A fitted model's guesses

diarsenic pentoxide (As2O5) (space group Fdd2, No. 43), (010)-oriented surface, from the bulk band edges; ML-HSE06; conduction band minimum below the vacuum level 6.50 eV
CsZn2HP2O8 (space group Cmce, No. 64), (010)-oriented surface, from the bulk band edges; ML-r2SCAN; conduction band minimum below the vacuum level 1.27 eV
Lu2BaO4 (space group C2/m, No. 12), (001)-oriented surface, from the bulk band edges; ML-HSE06; conduction band minimum below the vacuum level 0.99 eV
Rb5SiP3 (space group Pnma, No. 62), (100)-oriented surface, from the bulk band edges; ML-HSE06; conduction band minimum below the vacuum level 0.54 eV
SrCa2(PO4)2 (space group R-3m, No. 166), (0001)-oriented surface, from the bulk band edges; ML-HSE06; conduction band minimum below the vacuum level -1.63 eV
BaIrAsO6 (space group P312, No. 149), (10-11)-oriented surface, from the bulk band edges; ML-r2SCAN; conduction band minimum below the vacuum level 4.85 eV
CsAlP2O7 (space group P21/c), (100) surface, from the bulk band edges; ML-r2SCAN+U; conduction band minimum below the vacuum level 1.45 eV
B7AsP6 (space group C2, No. 5), (111)-oriented surface, from the bulk band edges; ML-HSE06; conduction band minimum below the vacuum level 3.81 eV
gallium(I) tetrachloroaluminate (GaAlCl4) (space group Pnma, No. 62), (001)-oriented surface, from the bulk band edges; ML-HSE06; conduction band minimum below the vacuum level 2.44 eV
K3AgV2O7 (space group C2221, No. 20), (001)-oriented surface, from the bulk band edges; ML-r2SCAN; conduction band minimum below the vacuum level 2.46 eV
Ba2KBr8 (space group Immm, No. 71), (112)-oriented surface, from the bulk band edges; ML-r2SCAN; conduction band minimum below the vacuum level 5.33 eV
C2H10Ga2Ge4I2O12 (space group P-1, No. 2), (1-20)-oriented surface, from the bulk band edges; ML-r2SCAN+rVV10; conduction band minimum below the vacuum level 3.02 eV